Estimated by a model fitted to DFT

[ML-predicted HSE06] 4H-SiC, vanadium incorporated on the Si sublattice neighboring Ti incorporated on the Si sublattice (remark: shallow levels aren't counted): (+/0) charge transition level above the VBM = 1.06 eV